ML-r2SCAN+rVV10 predicts that a neutral vacant S site in Sr4SiTeS [I212121] (in the sulfur-rich limit) has an E_form of 5.23 eV. ML-DFT (r2SCAN) gives a neutral vacant Zn site in ordered Mg0.25Zn0.75S [P-43m] (in the zinc-rich limit) an E_form of 4.84 eV. ML-DFT (r2SCAN) gives a neutral Zr vacancy in ZrMo4Pt [F-43m] (Zr-rich) an E_form of 4.33 eV. ML-r2SCAN+U gives a neutral vacant O site in Cs2MoO4 [Pnma] (in the oxygen-rich limit) an E_form of 4.88 eV. ML-DFT (r2SCAN) gives a neutral vacant Ta site in NdTa7O19 [P-6c2] (in the tantalum-rich limit) an E_form of 15.34 eV. ML-DFT (r2SCAN) gives a neutral vacant N site in Pr3CoN4 [C2/m] (in the nitrogen-rich limit) an E_form of 0.70 eV. ML-DFT (r2SCAN) predicts that a neutral C vacancy in Mo2Ga2C [P63/mmc] (C-rich) has an E_form of 0.85 eV. ML-DFT (r2SCAN) predicts that a neutral vacant O site in La4GaNb3O12 [R-3] (in the oxygen-rich limit) has an E_form of 5.56 eV. ML-DFT (r2SCAN) gives a neutral Se vacancy in Ca4Sb2Se [I-42d] (Se-rich) an E_form of 4.92 eV. ML-DFT (r2SCAN) gives a neutral vacant Au site in CaLaAuSi3 [Fmmm] (in the gold-rich limit) an E_form of 1.93 eV. ML-DFT (r2SCAN) predicts that a neutral Si vacancy in YSnSi [P-62m] (Si-rich) has an E_form of 0.20 eV. ML-DFT (r2SCAN) gives a neutral Ba vacancy in BaErAgS3 [C2/m] (Ba-rich) an E_form of 6.16 eV.